# Neural-network predictions

We ran ML-r2SCAN+rVV10 on FeLiSeTe in Pna2_1, #33 and found that its ferromagnetic stabilization energy relative to the lowest competing magnetic order is -416 meV per magnetic atom.
We ran ML-r2SCAN meta-GGA on Au3Ir8Co15In4 in C2/m, #12 and found that its sound velocity vT (shear mode) is 2.2 km/s.